- Ta4Nb3Au6 intermetallic (space group No. 166): ML-r²SCAN cohesive energy E_c including the spin-orbit interaction 5.6 eV atom⁻¹
- Ca3Sn13 intermetallic (space group No. 38): ML-r²SCAN cohesive energy E_c including the spin-orbit interaction 3.1 eV atom⁻¹
- Hf2W intermetallic (space group No. 139): ML-r²SCAN cohesive energy E_c including the spin-orbit interaction 6.5 eV atom⁻¹
- Mg8InGa5 intermetallic (space group No. 82): ML-r²SCAN cohesive energy E_c including the spin-orbit interaction 2.2 eV atom⁻¹